Machine-learning estimates, not calculations

surrogate HSE06 gives the nearest-neighbour configuration of one Sr atom in place of a host Hf atom and substitutional Se on the O site in monoclinic HfO2 (P21/c) a binding energy when E_F lies at the host's own trapped hole's level of 0.58 eV.